Output of a DFT surrogate.

Calculations on the (011̄2) facet of intermetallic Zr₃Co₈Ga [R3m, no. 160] with ML-r2SCAN yield a work function φ of 4.04 eV.